# Neural-network predictions

CaMg₂Zr₂ (P4/nmm) was studied in ML-r2SCAN meta-GGA, where its electrical resistivity at 300 K equals 52 μΩ cm.

Mn on Si's site in Ba2TiSi2O8 (P4bm) (in the growth that favours it most) was studied in ML-r2SCAN with HSE06 band edges (remark: further charges may be stable), where its defect formation energy at mid-gap equals 1.04 eV.

Na3Fe4O8 (P-1) was studied in ML-PBEsol+U, where its static εr equals 19.3.

KPbIO₆ (P312) was studied in ML-HSE06 hybrid DFT, where its static εr equals 7.6.